Predictions of a model fitted to DFT for possibly hypothetical materials.

With ML-r2SCAN with HSE06 band edges, we obtain for the point defect In_{Y} in Y2Ge2O7 (yttrium pyrogermanate) (Fd-3m, No. 227) (remark: further charges may be stable) a transition level above valence band (0/-1) of 4.52 eV.

Calculations on the (010) surface of Ba2InUS6 (Pmn21, No. 31) with ML-r2SCAN+rVV10 yield an ionization potential of 5.49 eV.

With ML-r²SCAN, we obtain for LaRuRh (P-62m, No. 189) a resistivity at 300 K of 78 μΩ cm.

With ML-r²SCAN, we obtain for Zr4SN3 (Pm-3m, No. 221) a shear modulus of 116 GPa.

With ML-r2SCAN+rVV10 with HSE06 band edges, we obtain for the point defect Dy_{Ca} in Ca4Sb2O (I4/mmm, No. 139) (remark: further charges may be stable; 4f levels left out) a transition level above valence band (+1/0) of 1.58 eV.

With ML-r2SCAN with HSE06 band edges, we obtain for a Ta2Si/α-Ga2O3(11-20) Schottky junction (remark: this method failed a lab check) an electron barrier of 0.30 eV.

Calculations on Rb2CaUSe4 (P2/m, No. 10) with ML-r2SCAN+rVV10 yield a hole mass of 2.02 m_e.

With ML-r²SCAN, we obtain for BaMg9Cu3 (C2/m, No. 12) a plasma frequency of 4.23 eV.

With ML-r2SCAN+rVV10, we obtain for Ag3Cu(NH3)6(CN)6·2H2O (P-1, No. 2) a mean electron effective mass of 2.8 electron masses.

Calculations on the (11-20) surface of Dy3FeGaS7 (P63) with ML-r2SCAN+rVV10 yield a surface energy of 0.94 J/m².

With ML-r²SCAN, we obtain for LaSc2GaO6 (P2, No. 3) a hole mass of 3.03 m_e.

Calculations on Lu3Al in contact with a-SiO2 with ML-r²SCAN (remark: a learned potential made the glass) yield a unrelaxed work of separation of 3.30 J/m².

With ML-r2SCAN+U, we obtain for Rb2MnTcO4 (P21/c, No. 14) a formation energy of -1.79 eV per atom.

Calculations on Co31GeO32 (Pm-3m, No. 221) with ML-r2SCAN+U yield a bulk modulus of 198 GPa.

With ML-r2SCAN with HSE06's shift, we obtain for amorphous Si61Zr25Mg14 oxide (remark: a learned potential made the glass; this method failed a lab check) a predicted Tauc gap of 5.81 eV.

With ML-r2SCAN+U, we obtain for Co2SnPtF8 (P-3m1, No. 164) a formation energy of -2.01 eV per atom.